Predictions of a model fitted to DFT.

Calculations on F replacing Se (F_Se) in monoclinic Ce2KNaSe4 (space group P2/m) with ML-HSE06 hybrid DFT (remark: further charges may be stable) yield a (1-/0) thermodynamic transition level above the valence band edge of 2.58 eV.